Surrogate-model predictions

[surrogate HSE06] α-GaN, Ca on Ga's site next to Mo on Ga's site (remark: shallow levels aren't counted): transition level above valence band (+1/0) = 2.02 eV
[estimated HSE06] θ-Al2O3, Sn on the Al site next to a C atom at an interstitial site: pair binding energy at total charge -1 = 2.05 eV
[estimated HSE06] rutile SnO2, Al on Sn's site next to P on Sn's site: energy released by the reaction Al_Sn(+1) + P_Sn(+1) → Al_Sn–P_Sn(+2) = 0.4 eV
[estimated HSE06] B3 AlAs, B_Al-Na_Al pair: energy released by the reaction B_Al(0) + Na_Al(-1) → B_Al–Na_Al(-1) = 0.41 eV
[ML-estimated HSE06] α-quartz SiO2, extra, interstitial C atom next to interstitial H (remark: shallow levels aren't counted): +1/0 thermodynamic level (from VBM) = 3.87 eV
[surrogate HSE06] m-HfO2, nearest-neighbor pair of a lithium atom at an interstitial site and an extra, interstitial copper atom (remark: shallow levels aren't counted): 0/-2 thermodynamic level (from VBM) = 5.6 eV
[estimated HSE06] Hf0.5Zr0.5O2 in hafnia's polar orthorhombic form, with Hf and Zr in alternate (001) planes, 1NN complex of the V_Zr defect with Mg on the Hf sublattice: binding energy (positive if they attract) (Mg_Hf(-2) + v_Zr(-2) → Mg_Hf–v_Zr(-4)) = -0.02 eV
[ML-HSE06] cubic diamond (C), single P atom replacing C adjacent to substitutional Ag on the C site (remark: shallow levels aren't counted): (+1/0) level measured from the valence band maximum = 0.45 eV
[ML-estimated HSE06] tetragonal SrTiO3, first-neighbour pair formed by the Lu-on-Sr substitution and the La_Ti substitutional defect: energy released by the reaction La_Ti(0) + Lu_Sr(+1) → La_Ti–Lu_Sr(+1) = 0.08 eV
[ML-HSE06] wurtzite AlN, Li in place of one Al atom next to interstitial N: energy gain upon Li_Al(+1) + N_i(+2) → Li_Al–N_i(+3) = 2.9 eV
[ML-estimated HSE06] BN in F-43m, Zr replacing a B atom next to a H_i interstitial (remark: shallow levels aren't counted): thermodynamic charge transition level (0/-1) from the valence band = 5.71 eV
[ML-HSE06] ZnSe in F-43m, +1 state of mobile interstitial Cr, zinc-blende: energy barrier for diffusion (excluding formation) = 0.43 eV
[ML-r2SCAN] GaSb, interstitially diffusing Ti, q = +1, zinc-blende: migration barrier = 1.37 eV
[surrogate r2SCAN] 3C-SiC, Co_C–V_C pair carrying total charge +3: migration enthalpy = 6.38 eV
[ML-r2SCAN] BeO in P63mc, P interstitial in the -1 charge state, wurtzite: long-range migration barrier = 1.51 eV
[estimated r2SCAN] zinc-blende CdTe, substitutional O on the Te sublattice diffusing with a Te vacancy with charge 0: migration barrier = 1.9 eV
[surrogate HSE06] rock-salt MgO, Ge on Mg's site next to interstitial Fe (remark: shallow levels aren't counted): E(0/-1) − E_VBM = 5.74 eV
[ML-HSE06] diamond cubic Si, complex of Mg at a Si site and Pd at a Si site: binding energy (attraction positive) for Mg_Si(0) + Pd_Si(0) → Mg_Si–Pd_Si(0) = 2.17 eV
[ML-predicted r2SCAN] CaF2, K(i)(+1), fluorite-type: migration barrier = 1.45 eV
[ML-predicted HSE06] ZrSiO4 in I41/amd, In_Zr-V_O complex (remark: shallow levels aren't counted): E(+1/-1) − E_VBM = 3.48 eV
[surrogate HSE06] monoclinic ZrO2, complex of P substituting for O and W in place of one Zr atom: pair binding energy for a Fermi level at the host's own trapped hole's level = -3.63 eV
[ML-estimated HSE06] β-Si3N4, complex of a C atom occupying a Si site and Y replacing a Si atom (remark: shallow levels aren't counted): ε(+1/0) referenced to the valence band edge = 0.49 eV
[surrogate HSE06] alpha-quartz GeO2 in P3121, Hf occupying one Ge site as a nearest neighbour of a single Ag atom replacing Ge (remark: shallow levels aren't counted): depth of the +1/0 level below the CBM = 4.53 eV
[surrogate HSE06] crystalline InGaZnO4, with Ga and Zn ordered in rows, single Li atom replacing Ga with Sc at a site normally held by Zn as its nearest neighbour: binding energy at E_F = the conduction band's bottom = 0.89 eV
[surrogate r2SCAN] Mo in Im-3m, Sc_Mo–V_Mo pair, bcc: migration enthalpy = 1.52 eV
[surrogate HSE06] zinc-blende GaAs in F-43m, substitutional Si on the Ga site next to Hf on the Ga sublattice: binding energy (positive if they attract) (between neutral defects) = -0.22 eV
[ML-HSE06] Cu2O in Pn-3m, Te on the O site next to Y at a Cu site (remark: shallow levels aren't counted): transition level above valence band (+2/+1) = 1.23 eV
[ML-predicted HSE06] bulk 2H-WSe2, interstitial Li next to interstitial N (remark: shallow levels aren't counted): +2/+1 ionization level above the VBM = 0.25 eV
[ML-HSE06] zinc-blende SiGe in F-43m, B on Si's site next to interstitial vanadium (V, which isn't a vacancy), an ordered alloy (remark: shallow levels aren't counted): transition level ε(+/0) measured from the VBM = 0.63 eV
[ML-HSE06] beta-Ga2O3 in C2/m, C on the O site beside Br substituting for O (remark: shallow levels aren't counted): +5/+1 level relative to the VBM = 1.96 eV
[surrogate HSE06] bixbyite In2O3, Cd on In's site next to interstitial O (remark: shallow levels aren't counted): +2/+1 ionization level above the VBM = 0.18 eV
[surrogate HSE06] fluorite CeO2, C on Ce's site next to interstitial K: complex binding energy for total charge +1 = 0.89 eV